Calculated results with some random noise added

approximate HSE06 run on m-HfO2, Sn–O defect pair (Sn_Hf–O_i) finished: transition level (0/2−) above E_v = 2.22 eV